A fitted model's guesses for real and hypothetical materials (not calculations)

With ML-r2SCAN+rVV10, we obtain for CsTl3Cl4 (Cmmm) an average electron effective mass of 0.44 m_e. With ML-DFT-r2SCAN, we obtain for Rb3Ni2NpO6 (C2/m) an average electron effective mass of 10.9 m_e. Calculations on Cs<sub>2</sub>TlSb<sub>2</sub>Cl<sub>9</sub> (P-3m1, No. 164) with ML-r2SCAN+rVV10 yield an average electron effective mass of 0.52 m_e. With ML-r2SCAN+rVV10, we obtain for Sr2MgZnCl4 (R3m) an average electron effective mass of 0.62 m_e. Calculations on Lu<sub>3</sub>AsSe<sub>3</sub> (P2<sub>1</sub>/m, No. 11) with ML-DFT-r2SCAN yield an average electron effective mass of 0.32 m_e. Calculations on C<sub>18</sub>H<sub>32</sub>N<sub>8</sub>O<sub>6</sub>PtS<sub>4</sub> (P-1, No. 2) with ML-r2SCAN+rVV10 yield an average electron effective mass of 7.8 m_e. Calculations on Sr<sub>2</sub>CaF<sub>6</sub> (Immm, No. 71) with ML-r2SCAN+rVV10 yield an average electron effective mass of 0.57 m_e. With ML-DFT-r2SCAN, we obtain for NaLiAgSb (R32, No. 155) an average electron effective mass of 0.255 m_e.